ML-r²SCAN predicts that tetragonal Sr2Ca3Ni12Sb10Au in P-4m2 has a R at λ = 450 nm of 36.6 %.
ML-r²SCAN predicts that rhombohedral Sr2CaAg9 in R-3m has a R at λ = 450 nm of 69.6 %.